Values estimated by a neural network for known or invented materials (not first-principles results).

| formula | space group | theory | result |
|---|---|---|---|
| PdPt4Se8 | R-3m, no. 166 | ML-r2SCAN+rVV10 | plasma frequency 2.37 eV |
| trigonal Te (10-10) on rhombohedral Ga2O3 (10-11) | - | ML-r2SCAN+rVV10 with HSE06 band edges | valence offset (film less substrate) 3.72 eV |